# Neural-network predictions (not first-principles results)

Cu3MoO3 (Pmm2) | ML-r2SCAN meta-GGA | optical reflectivity R at 450 nm 31 %
WZrPt₆ (I4/mmm, tetragonal) | ML-r2SCAN meta-GGA | bare Drude plasma energy 3.9 eV